# Neural-network predictions for real and hypothetical materials (not calculations)

| compound | symmetry | case | functional | remark | result |
|---|---|---|---|---|---|
| MnCoSn(001) surface | Cmcm, #63 | - | ML-DFT (r2SCAN) | - | vacuum work function 4.37 eV |
| monolayer α-In2Se3 (octahedral In down) on NiSi2(110) | - | - | ML-r2SCAN+rVV10 with HSE06 band edges | this method failed a lab check | Schottky barrier Φn -0.37 eV |
| amorphous Sb65Sc35 oxide | - | - | ML-hybrid DFT (HSE06) | a learned potential made the glass | predicted electronic gap counting tail states 3.93 eV |
| amorphous SiO2/HfO2 with a mixed-oxide dipole layer (50% Ba, 50% La) | - | - | ML-DFT (r2SCAN) | a learned potential made the glass; this method failed a lab check; the HfO2 is largely crystalline | Vth shift -1.063 V |
| non-crystalline Ta0.71Ca0.17B0.12O2.12 | - | - | ML-r2SCAN with HSE06's shift | a learned potential made the glass; this method failed a lab check | predicted Tauc optical gap 4.77 eV |
| non-crystalline Al0.52Ti0.34Nb0.14O1.81 | - | - | ML-r2SCAN+rVV10 | a learned potential made the glass | ΔEf -3.18 eV/atom |
| Sr2Ga2O5 | Pbam, #55 | - | ML-DFT (r2SCAN) | - | hole mass 1.75 m0 |
| Mn2Co3Si | R-3m | (10-17) surface | ML-DFT (r2SCAN) | - | vacuum work function 4.22 eV |
| Ti5W2O12 | C2, #5 | neutral V(O), under oxygen-rich conditions | ML-r2SCAN+U | - | ΔEf 5.62 eV |
| Li4MgN2 | C2/m, #12 | - | ML-DFT (r2SCAN) | - | compression modulus 65 GPa |
| NbPt9Al2 | P4/mmm, #123 | - | ML-DFT (r2SCAN) | - | compression modulus 254 GPa |
| HfPdNi2 | P4/mmm | - | ML-DFT (r2SCAN) | - | compression modulus 200 GPa |
| CoSO3·5H2O | P1 | (001) surface, from the bulk band edges | ML-hybrid DFT (HSE06) | - | ionization energy 6.61 eV |
| Ca3PtPbO7 | Cc, #9 | - | ML-r2SCAN+U+rVV10 | - | compression modulus 121 GPa |
| SrPr2Se3(10-11) surface | P-3m1, #164 | - | ML-r2SCAN+rVV10 | - | surface energy γ 0.85 J m⁻² |
| Sc2HfO4S | R-3m, #166 | - | ML-hybrid DFT (HSE06) | - | predicted band-gap energy 3.51 eV |
| NaAgGeF6 | P-31c, #163 | - | ML-DFT (r2SCAN) | - | optical dielectric constant calculated with r2SCAN 2.13 |
| AlGaAs (Al content 43.75%)/AlAsSb (Sb content 18.75%) heterojunction on GaAs0.125P0.875(001) | - | - | ML-HSE06 + SOC | this method failed a lab check | valence band offset Ev(Al0.4375Ga0.5625As) − Ev(AlAs0.8125Sb0.1875) -0.07 eV |
| NiHfTeO6 | P-31c, #163 | - | ML-r2SCAN+U+rVV10 | - | E_f -2.04 eV/atom |
| rhombohedral RbLaS2(10-14)/tetragonal CuGaSe2(110) heterostructure | - | - | ML-r2SCAN+rVV10 with HSE06 band edges | - | valence band offset Ev(RbLaS2) − Ev(CuGaSe2) -1.21 eV |
| Co4Ru3Ga5 | P4/mmm, #123 | - | ML-DFT (r2SCAN) | - | compression modulus 198 GPa |
| bilayer of YSe3 | - | - | ML-r2SCAN+rVV10 | this method failed a lab check | interfacial work of separation 0.372 J m⁻² |
| YGa6/ZnO(000-1) Schottky junction | - | - | ML-DFT (r2SCAN) | - | specific interfacial energy -1.23 J m⁻² |
| C14H15FeNO2 | P21 | - | ML-r2SCAN+rVV10 | - | me* 8.5 m0 |
| non-crystalline Hf0.54Al0.26Zr0.2O1.87 | - | - | ML-r2SCAN+rVV10 | a learned potential made the glass | ΔEf -3.60 eV/atom |
| CdS2 | P21/c, #14 | - | ML-r2SCAN+rVV10 | - | mean κ_lat at 300 K with no phonon–isotope scattering (r2SCAN phonon BTE) 1.79 W m⁻¹ K⁻¹ |
| Pr7TiGa8Ir29 | P21, #4 | - | ML-DFT (r2SCAN) | 4f levels left out | predicted band-gap energy 0.00 eV |
| amorphous Ge21Te45S34 | - | - | ML-r2SCAN+rVV10 | a learned potential made the glass | modulus of elasticity 18.0 GPa |
| Zr4Cr6Sn5Se25 | Fmmm, #69 | - | ML-r2SCAN+rVV10 | - | predicted band-gap energy 0.00 eV |
| GePN4 | P21 | - | ML-hybrid DFT (HSE06) | - | clamped-ion dielectric permittivity ε(∞) 3.53 |
| Ag5In2 | P63/mmc | - | ML-DFT (r2SCAN) | - | modulus of elasticity in shear 24.1 GPa |
| Zr2NbB9Ru12C18 | Pmmm, #47 | - | ML-DFT (r2SCAN) | - | electrical resistivity at 300 K 42.4 μΩ·cm |